Values estimated by a neural network for known or invented materials (not simulated directly)

W5TeO18 (space group P-3), (01-11) surface; ML-r2SCAN; surface energy γ 0.72 J m⁻²
orthorhombic La5RhSb2 (space group Pnma, no. 62); ML-r²SCAN+rVV10; estimated VBM–CBM gap 0.00 eV
rhombohedral Sr2PBr (space group R-3m, no. 166), Al at the Sr position; an ML model of the study of a defect (r²SCAN+rVV10, against HSE06's band edges, with one trapped carrier's self-interaction removed) (remark: further charges may be stable); formation energy of the defect with the Fermi level at mid-gap, under growth conditions that favour it 1.46 eV
amorphous B57Y43 oxide; ML-r²SCAN+rVV10 (remark: a learned potential made the glass); formation energy E_f -3.19 eV per atom
orthorhombic YHf2WRe5 (space group Cmcm, no. 63), (111) slab; ML-r2SCAN; surface energy γ 2.90 J m⁻²
amorphous Hf2Hg2O5 on Ge; ML-r²SCAN with hybrid band edges (remark: a learned potential made the glass; this method failed a lab check); ΔEc (Hf2Hg2O5 relative to Ge) 1.00 eV
rhombohedral ZnPdF6 (space group R-3, no. 148), (10-14) slab, from the bulk band edges; ML-HSE06; VBM depth below vacuum 11.16 eV
Cu3Au(111) on ZrO2(111) (baddeleyite structure); ML-r²SCAN+rVV10 with HSE06 band edges; Schottky barrier to the conduction band 1.46 eV
RbTa3O6(SeO3)2 (space group P-3m1), interstitial O, in the growth that favours it most; ML-r²SCAN with HSE06 band edges (remark: further charges may be stable); formation energy with the Fermi level at midgap 2.30 eV
cadmium(0001)/PtCoO2(11−20) interface; ML-r²SCAN+rVV10 (remark: this method failed a lab check); work of separation W_sep 1.66 J m⁻²
titanium(10-10)/copper(110) stack, lattice match 4; ML-r²SCAN+rVV10 (remark: this method failed a lab check); work of separation W_sep 4.11 J m⁻²
monoclinic CoRhTe4 (space group P21/c, no. 14), (10-2) slab; ML-RPBE; DFT-RPBE adsorption energy E_ads of O 1.74 eV
SrSnxTi1−xO3 (x = 0.25)/LaxBi1−xLuO3 (x = 0.5) interface, coherently strained to (001)-oriented PbTiO3; an ML model of a dielectric-dependent hybrid+SOC (remark: this method failed a lab check); ΔEc (La0.5Bi0.5LuO3 relative to SrSn0.25Ti0.75O3) 1.20 eV
cubic Ti2Si63C3 (space group I-43m, no. 217); ML-r²SCAN, averaged at 300 K, over all directions; ⟨mh*⟩ 0.60 mₑ
amorphous Hf85Ta15 oxynitride with 31% N; ML-r²SCAN+rVV10 (remark: a learned potential made the glass); Young's modulus E 160 GPa
Fe(110) on Si2N2O(110) (sinoite structure); ML-r²SCAN+rVV10 with HSE06 band edges; Schottky barrier to the conduction band 3.89 eV
orthorhombic Cs2Fe4CoPt2Se9 (space group Fmmm, no. 69); ML-r²SCAN+rVV10; estimated VBM–CBM gap 0.47 eV
glassy Al0.63Si0.37O1.16N0.35; ML-r2SCAN (remark: a learned potential made the glass); zero-frequency dielectric constant 7.8
La2Ni3 in contact with In2AsP(110); ML-r²SCAN with HSE06 band edges (remark: this method failed a lab check); Schottky barrier to the conduction band -0.16 eV
monoclinic CsTl2SeCl8 (space group P2/m, no. 10); ML-r²SCAN+rVV10; conduction-band effective mass 3.1 mₑ
potassium chloride (100)/magnesium germanium phosphide (001) stack; ML-r²SCAN+rVV10 (remark: this method failed a lab check); work of separation W_sep 0.29 J m⁻²
orthorhombic La6CoSn2 (space group Amm2, no. 38); ML-r2SCAN; bulk modulus B0 41.8 GPa
hexagonal RbBr2Cl (space group P63/mmc, no. 194); ML-HSE06+D3; estimated VBM–CBM gap 3.00 eV
amorphous Al50Si28Ge22 oxide; ML-r²SCAN+rVV10 (remark: a learned potential made the glass); Young's modulus E 93 GPa
palladium in contact with indium phosphide (001); ML-r2SCAN; interfacial energy per unit area (γ_int) -1.88 J m⁻²
tetragonal Si5Ge2C4 (space group P43, no. 78), pair of Ge_Si and Si_Ge antisite defects, charge: 0; ML-r2SCAN; formation energy of a pair of neighbouring anti-site defects -0.24 eV
Re3Cr on amorphous Al2O3; ML-r2SCAN (remark: a learned potential made the glass; this method failed a lab check); Φm,eff 4.22 eV
Pnma Ni2Si(001) on Fm-3m Rb2Se(111); ML-r²SCAN+rVV10 with HSE06 band edges (remark: this method failed a lab check); Schottky barrier to the conduction band 0.72 eV
a-SiO2/a-HfO2 (oxide layer: 75% W + 25% Be); ML-r2SCAN (remark: a learned potential made the glass; this method failed a lab check; the HfO2 is largely crystalline); Vth shift -0.082 V
monoclinic KBiSnS4 (space group P21/c, no. 14); ML-r²SCAN+rVV10; shear modulus G 16.6 GPa
La2NdRh (space group P312); ML-r2SCAN (remark: 4f levels left out); estimated VBM–CBM gap 0.00 eV
BaTiO3/NaSbO3 on KTaO3(001); an ML model of a dielectric-dependent hybrid+SOC (remark: this method failed a lab check); ΔEv (BaTiO3 relative to NaSbO3) 0.84 eV